Surrogate-model predictions

surrogate r2SCAN+rVV10 run on cubic TiN(100)/cubic Ra(100) finished: work of separation = 0.7 J/m²
surrogate r2SCAN+rVV10 run on Li(110)–SrMoO4(001) (scheelite structure) interface (remark: this method failed a lab check: a work of adhesion's change between two substrates) finished: work of separation = 1.2 J/m²